A fitted model's guesses for possibly hypothetical materials.

ML-DFT-r2SCAN run on TaSiScOx glass (Ta:Si:Sc = 57:31:12) (remark: a learned potential made the glass) finished: estimated Eg including tail states = 3.8 eV
ML-HSE06 with spin-orbit coupling run on Ba₂La₂Ta₂Te₂S₅ (I4̄3m) finished: estimated Eg = 0.7 eV